Crystal, Theory, Interface energy [J m-2]
Co deposited on AlN(10-10), ML-r²SCAN, 3.4